Surrogate-model predictions

At the ML-r²SCAN+rVV10 level, Fm-3m PbSe(110) on Pm-3m Rb3AuO(110) shows an ideal work of separation of 0.8 J/m2.

At the ML-r²SCAN+rVV10 level, a hexagonal Co(10-11)/tetragonal Mo5Si3(110) junction shows an ideal work of separation of 4.31 J/m2.

According to ML-r²SCAN+rVV10, an orthorhombic ZrGe2(010)/tetragonal Ir3Si(001) junction has an ideal work of separation of 5.21 J/m2.

According to ML-r²SCAN+rVV10, Ta(110) on top of BaF2(110) (remark: this method failed a lab check: a work of adhesion's change between two substrates) has an ideal work of separation of 0.69 J/m2.